Surrogate-model predictions

Within estimated r2SCAN+rVV10, cubic trivanadium silicide (110) on top of orthorhombic scandium monogermanide (010) is found to have a work of separation of 3.09 J m-2.